Surrogate-model predictions

According to estimated r2SCAN+rVV10, the hexagonal HfB₂(10-11)/bct In(101) interface has an ideal work of separation of 1.9 J/m^2.
At the estimated r2SCAN+rVV10 level, P63/mmc Ti3SiC2(0001) on P63/mcm Hf5Si3(10-10) shows an ideal work of separation of 4 J/m^2.
At the estimated r2SCAN+rVV10 level, Sr(111)/Mo₂N(001) (remark: this method has passed no lab check, and failed one on pairs that react) shows an ideal work of separation of 1.7 J/m^2.
According to estimated r2SCAN+rVV10, the cubic Ir(111)/rhombohedral IrF₃(0001) interface (remark: this method failed a lab check: work of separation) has an ideal work of separation of 2.1 J/m^2.
At the estimated r2SCAN+rVV10 level, I4/mmm TiGa3(112) on Fd-3m YPt2(110) shows an ideal work of separation of 3 J/m^2.
According to estimated r2SCAN+rVV10, the wurtzite-stannite Cu₂CdSiSe₄(010)/hexagonal SrAgP(0001) interface has an ideal work of separation of 0.7 J/m^2.
At the estimated r2SCAN+rVV10 level, the cubic K₂Se(111)/t-ZrO₂(100) interface shows an ideal work of separation of 0.5 J/m^2.
According to estimated r2SCAN+rVV10, the cubic ZrRu(111)/orthorhombic ZrTe₅(010) interface has an ideal work of separation of 2.5 J/m^2.
According to estimated r2SCAN+rVV10, P6222 TaGe2(10-10) on Pm-3m ZrRu(100) has an ideal work of separation of 4.2 J/m^2.
At the estimated r2SCAN+rVV10 level, Sb(0001) on PtSi(011) (MnP structure) (remark: this method has passed no lab check, and failed one on pairs that react) shows an ideal work of separation of 0.9 J/m^2.
At the estimated r2SCAN+rVV10 level, P-3m1 ZrTe2(0001) on P213 PdGa(100) shows an ideal work of separation of 0.8 J/m^2.
According to estimated r2SCAN+rVV10, Pd(001)/Zr-terminated Zr₂SnC(0001) (remark: this method has passed no lab check, and failed one on pairs that react) has an ideal work of separation of 5.4 J/m^2.